Estimates for ideal, clean interfaces

Nb2AlC(0001) (P63/mmc)/Pt3Te4(0001) (R-3m) interface by ML-estimated r²SCAN+rVV10 => interface separation energy 2.7 J/m2
I4/mcm Mo5Si3(101) on I-42m V3S(101) by ML-estimated r²SCAN+rVV10 => interface separation energy 4.6 J/m2
V3B4(001) (Immm)/LaRh(010) (Cmcm) interface by ML-estimated r²SCAN+rVV10 => interface separation energy 2.8 J/m2
TaIr3(111) (Pm-3m)/HfIr3(111) (Pm-3m) interface by ML-estimated r²SCAN+rVV10 => interface separation energy 6.5 J/m2